Properties predicted by machine learning for materials that may not exist

| Compound | Theory | Remark | W_sep [J/m2] |
|---|---|---|---|
| TaSi2(11−21) (C40 structure)/Ba(110) interface | ML-r²SCAN+rVV10 | this method failed a lab check | 1.8 |